Estimates, from a fitted model

# ML-estimated zero-frequency dielectric constant; ML-estimated melting point T_m [K]; ML-estimated fundamental gap [eV]; ML-estimated formation energy [eV/at.]; ML-estimated optical dielectric constant
Ba1.88Sr0.12ZnWO6, 26.0 1922 3.7 -2.73 4.37
TaTiFeO$_6$, 37.9 1829 2.1 -2.77 5.6
Al0.91Ga0.09N (P63mc), 9.3 2498 5.7 -1.57 4.23
Hf$_2$Ba$_3$O$_7$, 26.8 2489 4.9 -3.60 4.08
Cs2La2Ti3As4O16, 31.7 1337 2.9 -2.58 4.06
Ca2CuSi2O7, 9.4 1706 3.5 -2.94 2.87
RuTiCeO$_6$ (Pnma, No. 62), 38.0 1705 1.1 -2.67 7.3
Sr$_3$B$_2$Se$_6$, 9.5 1124 2.5 -1.34 4.92
Ir$_2$Co$_7$Ba$_3$O$_{15}$, 13.9 1503 0.80 -1.66 5.9
PbLaO$_3$, 31.3 1718 1.7 -2.45 5.7
Rh$_2$Sr$_2$O$_2$S$_3$, 15.4 1507 1.2 -1.63 7.7
Cd0.92Cu0.08O, 17.7 1460 2.3 -1.25 5.2
Sr2CdSi3O9, 8.8 1686 5.4 -3.06 2.83
Ba2H8IrO8, 9.8 810 2.0 -1.50 3.19
La$_2$Fe$_{1.4}$Co$_{0.6}$S$_5$, 25.0 1553 0.9 -1.61 8.9
InSi$_3$Sn$_3$PS$_{13}$, 17.0 1004 2.4 -0.61 6.3